Estimated by a model fitted to DFT

One Y atom in an interstitial position adjacent to Zn occupying one Y site in bixbyite Y2O3 was studied in estimated HSE06, where its binding energy for Zn_Y(-1) + Y_i(+3) → Zn_Y–Y_i(+2) equals 2.14 eV.

Within ML-predicted HSE06, Te substituting for O paired with Br substituting for O at nearest-neighbour distance in α-quartz SiO2 is found to have a fixed-charge binding energy (q = +2) of -0.08 eV.

The C_La-Ni_i pair in rhombohedral LaAlO3 was studied in ML-predicted HSE06, where its binding energy (positive if they attract) (Fermi level at mid-gap) equals 1.63 eV.

The O monovacancy directly beside substitutional Ca on the Mg site in MgO (Fm-3m) was studied in ML-HSE06, where its binding energy when E_F lies at the conduction band's bottom equals 0.1 eV.

A nearest-neighbor pair of a vacancy on the O site and S in place of one O atom in cubic In2O3 was studied in ML-predicted HSE06, where its binding energy associated with S_O(+2) + v_O(+2) → S_O–v_O(+4) equals -0.64 eV.

Substitutional Se on the O site adjacent to substitutional Ca on the Ga site in monoclinic Ga2O3 was studied in estimated HSE06, where its binding energy (positive if they attract) (Ca_Ga(-1) + Se_O(0) → Ca_Ga–Se_O(-1)) equals -0.15 eV.

Mg at a site normally held by Hf adjacent to a single Lu atom replacing Hf in monoclinic HfO2 (P21/c) was studied in ML-predicted HSE06, where its binding energy (positive if they attract) (Fermi level at mid-gap) equals -0.33 eV.

In replacing a Sr atom paired with Sc in place of one Sr atom in tetragonal SrTiO3 was studied in estimated HSE06, where its binding energy in the neutral charge state equals -0.03 eV.

Within ML-HSE06, substitutional Y on the Ga site as a nearest neighbour of one W atom in place of a host Ga atom in wurtzite GaN (P63mc) is found to have a binding energy, neutral complex from neutral partners of 0.22 eV.

Within ML-HSE06, the C_Ge-F_O pair in quartz-type GeO2 is found to have a complex binding energy, C_Ge(0) + F_O(0) → C_Ge–F_O(0) of 1.62 eV.

The nearest-neighbour configuration of the N interstitial and Cl occupying one C site in 4H-SiC was studied in ML-predicted HSE06, where its complex binding energy for total charge -2 equals 1.05 eV.

Within estimated HSE06, the Sr_Hf-Be_i pair in Hf0.5Zr0.5O2 in hafnia's polar orthorhombic form, with Hf and Zr in alternate (001) planes is found to have an energy lowering upon pairing, Sr_Hf(-2) + Be_i(+2) → Sr_Hf–Be_i(0) of 0.98 eV.

Within ML-HSE06, a complex of a Te_P substitution and an extra, interstitial nitrogen atom in zinc-blende InP is found to have an energy lowering upon pairing, Te_P(+1) + N_i(-1) → Te_P–N_i(0) of 0.48 eV.

A complex of Mo substituting for B and N at a site normally held by B at nearest-neighbour separation in h-BN (P63/mmc) was studied in surrogate HSE06, where its neutral complex dissociation energy equals 1.43 eV.

Substitutional Cu on the Zn sublattice paired with a N atom at an interstitial site in zincite (ZnO) was studied in ML-HSE06, where its charge-conserving binding energy for Cu_Zn(0) + N_i(+1) → Cu_Zn–N_i(+1) equals 0.63 eV.

The Si-on-Ga substitution and the Zn-on-Ga substitution side by side in CuAu-I ordered InGaAs2 (P-4m2) (an ordered alloy) was studied in ML-HSE06, where its pair binding energy for a Fermi level at mid-gap equals 0.29 eV.

Within ML-HSE06, a nearest-neighbor pair of an extra, interstitial sodium atom and a lithium interstitial in cuprite (Cu2O) is found to have a binding energy (positive if they attract) (Fermi level at the conduction band's bottom) of -0.01 eV.

O in place of one Si atom next to a Na interstitial in diamond cubic Si (Fd-3m) was studied in ML-predicted HSE06, where its association energy for O_Si(-1) + Na_i(+1) → O_Si–Na_i(0) equals 1.33 eV.

Within surrogate HSE06, Si substituting for Ga and Ti substituting for Zn side by side in InGaZnO4 (P2/m) (an ordered alloy) is found to have an energy gain upon Si_Ga(+1) + Ti_Zn(+2) → Si_Ga–Ti_Zn(+3) of -0.48 eV.

The P_Ge-Pd_Ge pair in germanium was studied in ML-HSE06, where its charge-conserving binding energy for P_Ge(+1) + Pd_Ge(-1) → P_Ge–Pd_Ge(0) equals 0.61 eV.

Ga at a site normally held by Al and the As_N substitutional defect side by side in wurtzite AlN was studied in estimated HSE06, where its complex binding energy with E_F at mid-gap equals 0.14 eV.

Within ML-HSE06, B on Si's site next to interstitial Ge in zinc-blende SiGe (F-43m) (an ordered alloy) is found to have a binding energy (Fermi level at the valence band's top) of 1.27 eV.

A complex of Ti on the Si site and a C_i interstitial in β-Si3N4 was studied in surrogate HSE06, where its binding energy for Ti_Si(0) + C_i(0) → Ti_Si–C_i(0) equals 0.83 eV.

A complex of As substituting for N and S replacing an O atom in orthorhombic Si2N2O was studied in ML-predicted HSE06, where its binding energy for E_F pinned at the valence band's top equals 0.34 eV.

Yttrium on the tin site beside an I_O substitution in rutile SnO2 was studied in ML-estimated HSE06, where its binding energy, neutral complex from neutral partners equals 2.95 eV.

Interstitial H with one Si atom in place of a host Ca atom as its nearest neighbour in fluorite CaF2 was studied in ML-HSE06, where its binding energy in the neutral charge state equals 2.82 eV.

Al replacing a Ga atom next to Nb replacing a Ga atom in zinc-blende GaP was studied in ML-estimated HSE06, where its defect-pair binding energy for Al_Ga(0) + Nb_Ga(+2) → Al_Ga–Nb_Ga(+2) equals -0.04 eV.

The Sr-on-Ga substitution and an interstitial Ni atom on neighbouring sites in ZB GaAs was studied in ML-predicted HSE06, where its binding energy (positive if they attract) (Sr_Ga(0) + Ni_i(+1) → Sr_Ga–Ni_i(+1)) equals 0.79 eV.

Within surrogate HSE06, the Ca_Zn-K_Zn complex in zinc-blende ZnS is found to have a binding energy of the +1 complex of 0.19 eV.

Within ML-predicted HSE06, an interstitial Cr atom next to one Ge atom in place of a host Zr atom in monoclinic ZrO2 is found to have a binding energy associated with Ge_Zr(-2) + Cr_i(+1) → Ge_Zr–Cr_i(-1) of 1.23 eV.

Within estimated HSE06, Te on O's site next to interstitial N in α-SnO (P4/nmm) is found to have a neutral complex dissociation energy of 0.11 eV.

Within ML-HSE06, Ta on Mo's site next to Y on Mo's site in 2H-MoS2 is found to have a binding energy of the pair in charge state -2 of -0.48 eV.